| crystal | method | remark | electron barrier [eV] |
|---|---|---|---|
| NbN (100) (Fm-3m)/CuBr (110) (F-43m) contact | ML-r2SCAN+rVV10 with HSE06 band edges | this method failed a lab check | 0.7 |
| Mo5Si3 (101) (I4/mcm)/BiGaO3 (001) (Pcca) contact | ML-r2SCAN+rVV10 with HSE06 band edges | this method failed a lab check | 0.7 |